# Surrogate-model predictions for materials that may not exist

We ran ML-DFT-r2SCAN on V2Cr7In3Co6C7 [Pm] and found that its d ln M/d ln V is 2.34.
When Pb3Fe2PdO9 [P-3m1] is calculated with ML-r2SCAN+U, the d ln M/d ln V is 0.18.